# Properties predicted by machine learning for materials that may not exist

formula & symmetry & case & method & result \\
\hline
LiZr2(AsO4)3 & R-3c, no. 167 & - & ML-DFT (r2SCAN) & elastic constant C44 40.2 GPa \\
CrInClF3 & P2, no. 3 & at 300 K & ML-DFT (r2SCAN) & lattice thermal diffusivity 0.52 mm²/s \\